Formula & Method & Remark & Result \\
\hline
silicon tantalum yttrium oxide glass (Ta/(Si+Ta+Y) = 0.3, Y/(Si+Ta+Y) = 0.17) & ML-r²SCAN & a learned potential made the glass & estimated band gap E$_g$ including band-tail states 4.02 eV \\
amorphous Ge25S63Te12 & ML-r2SCAN+D3 & a learned potential made the glass & estimated E$_{gap}$ (excl. tail states) 1.96 eV \\
Se-Ge-Si glass (21 at.% Ge and 14 at.% Si, balance Se) & ML-r2SCAN+D3 & a learned potential made the glass & estimated E$_{gap}$ (excl. tail states) 1.82 eV \\
SiScYON glass (24.2 at.% Si, 6.5 at.% Sc, 5.4 at.% Y, 58.7 at.% O and 5.1 at.% N) & ML-HSE06 & a learned potential made the glass & estimated band gap E$_g$ including band-tail states 5.02 eV \\
amorphous Ge34As16Te42S8 & ML-HSE06 & a learned potential made the glass & estimated E$_{gap}$ (excl. tail states) 1.37 eV \\
silicon yttrium tantalum titanium oxide glass (Y/(Si+Y+Ta+Ti) = 0.31, Ta/(Si+Y+Ta+Ti) = 0.2, Ti/(Si+Y+Ta+Ti) = 0.11) & ML-r²SCAN & a learned potential made the glass & estimated band gap E$_g$ including band-tail states 3.50 eV \\
Ge$_2$Sb$_2$Se glass & ML-HSE06 & a learned potential made the glass & estimated E$_{gap}$ (excl. tail states) 1.30 eV \\
amorphous As37Sb63 & ML-HSE06 & a learned potential made the glass & estimated E$_{gap}$ (excl. tail states) 1.26 eV \\
silicon tantalum oxide glass (Ta/(Si+Ta) = 0.44) & ML-HSE06 & a learned potential made the glass & estimated band gap E$_g$ including band-tail states 5.14 eV \\
Se-Ga-Si-S glass (17 at.% Ga, 8 at.% Si and 5 at.% S, balance Se) & ML-r2SCAN+D3 & a learned potential made the glass & estimated E$_{gap}$ (excl. tail states) 1.50 eV \\
amorphous Sb46Al31Mg23 oxide & ML-HSE06 & a learned potential made the glass & estimated band gap E$_g$ including band-tail states 4.01 eV \\
SiScYLaON glass (20.2 at.% Si, 13.1 at.% Sc, 4.4 at.% Y, 2 at.% La, 41.6 at.% O and 18.7 at.% N) & ML-HSE06 & a learned potential made the glass & estimated band gap E$_g$ including band-tail states 4.30 eV \\
Se-Te-Sb glass (26 at.% Te and 24 at.% Sb, balance Se) & ML-r2SCAN+D3 & a learned potential made the glass & estimated E$_{gap}$ (excl. tail states) 0.96 eV \\
Sn-S-Si glass (35 at.% S and 30 at.% Si, balance Sn) & ML-HSE06 & a learned potential made the glass & estimated E$_{gap}$ (excl. tail states) 1.77 eV \\
SiMgON glass (31.5 at.% Si, 5.6 at.% Mg, 51.6 at.% O and 11.3 at.% N) & ML-HSE06 & a learned potential made the glass & estimated band gap E$_g$ including band-tail states 4.80 eV \\
As-S-Te-Ge glass (29 at.% S, 21 at.% Te and 15 at.% Ge, balance As) & ML-HSE06 & a learned potential made the glass & estimated E$_{gap}$ (excl. tail states) 1.85 eV \\
GeTaON glass (27.5 at.% Ge, 6.9 at.% Ta, 52.5 at.% O and 13.1 at.% N) & ML-r²SCAN & a learned potential made the glass & estimated band gap E$_g$ including band-tail states 2.74 eV \\
amorphous Si53V36Sc11 oxide & ML-HSE06 & a learned potential made the glass & estimated band gap E$_g$ including band-tail states 4.37 eV \\
amorphous La49Si43Ti8 oxide & ML-r²SCAN & a learned potential made the glass & estimated band gap E$_g$ including band-tail states 3.85 eV \\
Se-S-Si-Ge glass (24 at.% S, 15 at.% Si and 9 at.% Ge, balance Se) & ML-r2SCAN+D3 & a learned potential made the glass & estimated E$_{gap}$ (excl. tail states) 2.07 eV \\
amorphous La53Si47 oxide & ML-r²SCAN & a learned potential made the glass & estimated band gap E$_g$ including band-tail states 4.51 eV \\
amorphous Si51Ta31La18 oxide & ML-HSE06 & a learned potential made the glass & estimated band gap E$_g$ including band-tail states 5.24 eV \\
Te-Se-Ge-Si glass (21 at.% Se, 19 at.% Ge and 15 at.% Si, balance Te) & ML-r2SCAN+D3 & a learned potential made the glass & estimated E$_{gap}$ (excl. tail states) 1.22 eV \\
amorphous Y43Si41Ta16 oxynitride with 12% N & ML-r²SCAN & a learned potential made the glass & estimated band gap E$_g$ including band-tail states 3.54 eV \\
Se-Te-As-Sb glass (30 at.% Te, 14 at.% As and 7 at.% Sb, balance Se) & ML-r2SCAN+D3 & a learned potential made the glass & estimated E$_{gap}$ (excl. tail states) 1.21 eV \\
amorphous Si45Y38Ti17 oxynitride with 25% N & ML-HSE06 & a learned potential made the glass & estimated band gap E$_g$ including band-tail states 3.53 eV \\
amorphous Ge44Ga15S41 & ML-HSE06 & a learned potential made the glass & estimated E$_{gap}$ (excl. tail states) 1.88 eV \\
SiYScON glass (23.3 at.% Si, 13.7 at.% Y, 1.1 at.% Sc, 47.6 at.% O and 14.2 at.% N) & ML-r²SCAN & a learned potential made the glass & estimated band gap E$_g$ including band-tail states 3.70 eV \\
amorphous Mg46S43La11 oxide & ML-HSE06 & a learned potential made the glass & estimated band gap E$_g$ including band-tail states 5.58 eV \\
amorphous Pr47Si46Ta7 oxide & ML-HSE06 & a learned potential made the glass & estimated band gap E$_g$ including band-tail states 5.53 eV \\
Se-Ge-As glass (38 at.% Ge and 12 at.% As, balance Se) & ML-HSE06 & a learned potential made the glass & estimated E$_{gap}$ (excl. tail states) 1.88 eV \\
amorphous Si65Al35 oxynitride with 40% N & ML-r²SCAN & a learned potential made the glass & estimated band gap E$_g$ including band-tail states 3.57 eV \\